Surrogate-model predictions

[ML-r2SCAN] Nb₈MnAl in P4/m, No. 83: μ0M = 0.011 T
[ML-r2SCAN+rVV10] TaOTeI in R3m, No. 160: predicted spin-orbit-corrected direct band-gap energy = 0.67 eV